Neural-network predictions for known or invented materials (not simulated directly)

Within ML-r2SCAN+rVV10, Li₃Ca₈Ni₄Rh (Immm) is found to have a magnetization of 0.014 T.
Within ML-DFT-r2SCAN, Ca3ZnOP2 (P4/mmm) is found to have a frequency of the strongest IR mode of 309 cm⁻¹.
Within ML-rev-vdW-DF2, Sn₂O (P-3m1) is found to have a total magnetic moment per atom of 0.000 μB per atom.
Within ML-DFT-r2SCAN, sodium hexafluorohafnate (P-3m1) is found to have a conduction-band Fröhlich electron–phonon coupling constant of 6.9.